According to ML-r2SCAN with HSE06 band edges, the La3In/β-Ga2O3 (100) contact (remark: this method failed a lab check) has an electron Schottky barrier of 0.06 eV.

According to ML-r2SCAN with HSE06 band edges, the ScZn12/Si (111) contact (remark: this method failed a lab check) has an electron Schottky barrier of 0.41 eV.

According to ML-r2SCAN with HSE06 band edges, V4As3 on SiGe(001) (remark: this method failed a lab check) has an electron Schottky barrier of 0.74 eV.

At the ML-r2SCAN with HSE06 band edges level, the ZrGa2/AlP (001) contact (remark: this method failed a lab check) shows an electron Schottky barrier of 0.47 eV.

According to ML-r2SCAN with HSE06 band edges, the PdCu/GaAs (100) contact (remark: this method failed a lab check) has an electron Schottky barrier of 0.68 eV.

According to ML-r2SCAN with HSE06 band edges, the Pd/3C-SiC (110) contact (remark: this method failed a lab check) has an electron Schottky barrier of 0.65 eV.

According to ML-r2SCAN with HSE06 band edges, Fe3Si on AlN(000-1) (remark: this method failed a lab check) has an electron Schottky barrier of 2.38 eV.

According to ML-r2SCAN with HSE06 band edges, NiBi2 on β-Ga2O3(001) (remark: this method failed a lab check) has an electron Schottky barrier of 0.70 eV.

According to ML-r2SCAN with HSE06 band edges, the AuCu3/ZnSe (001) contact (remark: this method failed a lab check) has an electron Schottky barrier of 1.15 eV.

At the ML-r2SCAN with HSE06 band edges level, PdCu on diamond(111) (remark: this method failed a lab check) shows an electron Schottky barrier of 4.12 eV.

According to ML-r2SCAN with HSE06 band edges, the PdBi2/ZnO (0001) contact (remark: this method failed a lab check) has an electron Schottky barrier of -0.48 eV.

According to ML-r2SCAN with HSE06 band edges, the V2H/SiGe (100) contact (remark: this method failed a lab check) has an electron Schottky barrier of 0.65 eV.